Rough figures, taken from calculations and perturbed at random.

Estimated E_c(In₀.₈₁₂₅Ga₀.₁₈₇₅As₀.₂₅P₀.₇₅) - E_c(In₀.₉₃₇₅Al₀.₀₆₂₅P) for the Al₀.₀₆₂₅In₀.₉₃₇₅P/In₀.₈₁₂₅Ga₀.₁₈₇₅As₀.₂₅P₀.₇₅ interface on InP(001) (approximate HSE06+SOC): -0.22 eV.
[approximate dielectric-dependent hybrid+SOC] The E_c(β-AlGaO₃) - E_c(β-Al₁.₅In₀.₂₅Ga₀.₂₅O₃) for the β-Al₁.₅In₀.₂₅Ga₀.₂₅O₃/β-AlGaO₃ interface on β-Ga₂O₃(010) is 0.23 eV.
Note that the approximate HSE06+SOC E_c(MgSe) - E_c(Zn₀.₆₈₇₅Mg₀.₃₁₂₅Se₀.₆₂₅Te₀.₃₇₅) for Zn0.6875Mg0.3125Se0.625Te0.375/MgSe on InP(110) is 0.39 eV.
If approximate HSE06+SOC is used for In0.5625Al0.4375As0.0625P0.9375/GaAs on GaAs(001), the resulting E_c(GaAs) - E_c(In₀.₅₆₂₅Al₀.₄₃₇₅As₀.₀₆₂₅P₀.₉₃₇₅) is about -0.18 eV.
In the approximate HSE06+SOC description of the Al₀.₃₇₅Ga₀.₆₂₅As₀.₈₇₅P₀.₁₂₅/In₀.₃₁₂₅Al₀.₆₈₇₅As₀.₉₃₇₅P₀.₀₆₂₅ interface on AlAs(001), the E_c(In₀.₃₁₂₅Al₀.₆₈₇₅As₀.₉₃₇₅P₀.₀₆₂₅) - E_c(Al₀.₃₇₅Ga₀.₆₂₅As₀.₈₇₅P₀.₁₂₅) is about -0.39 eV.
If you need the E_c(Si₀.₉₀₆₂₅Sn₀.₀₉₃₇₅) - E_c(Si₀.₅Ge₀.₅) for the Ge₀.₅Si₀.₅/Sn₀.₀₉₃₇₅Si₀.₉₀₆₂₅ interface on Si₀.₅Ge₀.₅(001), approximate HSE06+SOC gives about -0.21 eV.
Question: For the silicon/Ge₀.₅Si₀.₅ interface on Si₀.₅Ge₀.₅(110), what is the E_c(Si₀.₅Ge₀.₅) - E_c(Si) in approximate HSE06+SOC? Answer: 0.3 eV.
The approximate HSE06+SOC data give the E_c(In₀.₉₃₇₅Al₀.₀₆₂₅As₀.₄₃₇₅P₀.₅₆₂₅) - E_c(In₀.₉₃₇₅Ga₀.₀₆₂₅As₀.₉₃₇₅P₀.₀₆₂₅) for In0.9375Ga0.0625As0.9375P0.0625/In0.9375Al0.0625As0.4375P0.5625 on AlAs0.375Sb0.625(001) as 0.3 eV.
Approximate HSE06+SOC E_c(Hg₀.₁₈₇₅Zn₀.₈₁₂₅Se) - E_c(ZnSe) for the zinc selenide/Zn₀.₈₁₂₅Hg₀.₁₈₇₅Se interface on GaAs(001): about -0.56 eV.
In this work, the E_c(β-AlIn₀.₂₅Ga₀.₇₅O₃) - E_c(β-Al₀.₅In₀.₂₅Ga₁.₂₅O₃) for the β-Al₀.₅In₀.₂₅Ga₁.₂₅O₃/β-AlGa₀.₇₅In₀.₂₅O₃ interface on β-Al₀.₅In₀.₂₅Ga₁.₂₅O₃(010) at the approximate dielectric-dependent hybrid+SOC level is 0.51 eV.
